Task: estimate the ML-r2SCAN+rVV10 result for zirconium tungstate (space group C2/m).
Answer: shear modulus 27 GPa

Q: What does ML-r²SCAN give for K₂BP₁₀Rh₂₀ (space group R3m)?
A: The shear modulus is 63 GPa.

Task: estimate the ML-r²SCAN result for Zr₅Ti₂InN₇ (space group C2/m).
Answer: shear modulus 110 GPa

Task: estimate the ML-r²SCAN result for Al₅Pd (space group P4̄3m).
Answer: shear modulus 40 GPa